Machine-learning estimates, not calculations

## 4H-SiC (P63mc), bismuth substituting for silicon next to substitutional platinum on the silicon sublattice
estimated HSE06 results
remark: shallow levels aren't counted
ε(+1/0) − E_V: 1.01 eV

## HfZrO4 (Pc), Sc substituting for Hf and an extra O atom between lattice sites side by side, an ordered alloy
surrogate HSE06 results
remark: shallow levels aren't counted
ε(+2/+1) − E_V: 0.62 eV

## monoclinic ZrO2, B_Zr substitution next to interstitial Na
estimated HSE06 results
remark: shallow levels aren't counted
thermodynamic charge transition level (0/-1) from the valence band: 4.83 eV

## wurtzite GaN, single Nb atom replacing Ga and a single Ga vacancy side by side
ML-predicted HSE06 results
remark: shallow levels aren't counted
-1/-2 ionization level above the VBM: 3.12 eV

## antiferrodistortive SrTiO3, Fe on Sr's site next to interstitial Cl
surrogate HSE06 results
remark: shallow levels aren't counted
-1/-2 level, VBM-referenced: 3.13 eV

## anatase TiO2, one Lu atom in place of a host Ti atom paired with a vacant Ti site at nearest-neighbour distance
surrogate HSE06 results
remark: shallow levels aren't counted
transition level above valence band (-1/-5): 1.97 eV

## corundum (Al2O3), Li in place of one Al atom paired with a Si_O substitution
ML-predicted HSE06 results
remark: shallow levels aren't counted
transition level above valence band (-1/-2): 4.27 eV

## wurtzite AlN, Li on Al's site next to interstitial C
ML-predicted HSE06 results
remark: shallow levels aren't counted
E(-2/-4) − E_VBM: 5.05 eV

## β-Ga2O3, S at a site normally held by O directly beside Ta on the Ga sublattice
ML-HSE06 results
remark: shallow levels aren't counted
+2/+1 level relative to the VBM: 3.19 eV

## zinc-blende GaAs (F-43m), complex of substitutional Ca on the Ga sublattice and substitutional La on the Ga sublattice
ML-predicted HSE06 results
remark: shallow levels aren't counted
0/-1 level, VBM-referenced: 0.11 eV

## zinc-blende InP (F-43m), substitutional Hf on the In site directly beside a single Se atom replacing P
ML-estimated HSE06 results
remark: shallow levels aren't counted
ε(+2/0) referenced to the valence band edge: 1.34 eV

## rutile SnO2, La replacing a Sn atom next to Li on the Sn site
ML-HSE06 results
remark: shallow levels aren't counted
+1/0 ionization level above the VBM: 0.6 eV

## polar orthorhombic HfO2 (Pca21), Si_Hf substitution paired with an extra, interstitial Cu atom
surrogate HSE06 results
remark: shallow levels aren't counted
thermodynamic charge transition level (+2/+1) from the valence band: 2.45 eV

## wurtzite BeO, first-neighbour pair formed by F on the O sublattice and S substituting for O
surrogate HSE06 results
remark: shallow levels aren't counted
transition level above valence band (+1/-1): 7.49 eV

## cubic Y2O3 (Ia-3), In_Y-Ni_i complex
surrogate HSE06 results
remark: shallow levels aren't counted
transition level above valence band (-1/-2): 5.18 eV

## tetragonal SnO, Hf substituting for Sn paired with a Mo_Sn substitution
ML-HSE06 results
remark: shallow levels aren't counted
location of ε(+2/+1) above the valence band edge: 0.34 eV